Machine-learning estimates for possibly hypothetical materials (not first-principles results)

formula; space group; functional; result
GeTe4As4S4; R-3m; ML-r2SCAN+rVV10; vibrational free energy (298 K) -42 meV/atom
Ba₄Se₃S; R3̄m, rhombohedral; ML-r2SCAN+rVV10; vibrational free energy (100 K) 11.9 meV/atom
Sn₃TeO₈; P6₃mc, hexagonal; ML-r²SCAN; cohesive energy with spin-orbit coupling 4.26 eV/atom
Hf2TaMoGe2; Immm; ML-r²SCAN; cohesive energy with spin-orbit coupling 6.03 eV/atom
Tl₂TiF₆; P4₂/mnm, tetragonal; ML-r²SCAN; strongest infrared line 526 cm-1
Ge₂O₃(SO₄); Pmn2₁, orthorhombic; ML-r2SCAN+rVV10 and r2SCAN; mean longitudinal polar phonon 60.6 meV
La₂SrCoO₆; R3̄, rhombohedral; ML-r2SCAN+U shifted to the HSE06 gap; direct absorption at 589 nm 0.0 per μm
MgSnF₆; R3̄, rhombohedral; ML-r2SCAN + spin-orbit coupling; conduction spin splitting coefficient α 0.0000 eV Å